A fitted model's guesses for materials that may not exist

We ran ML-DFT-r2SCAN on the (103) surface of YCrCoSi2 in P4/nmm and found that its workfunction is 4.01 eV.